Estimated by a model fitted to DFT

Calculations on Ag on Hf's site next to Al on Hf's site in monoclinic HfO2 with ML-HSE06 yield a binding energy in the neutral charge state of 1.35 eV.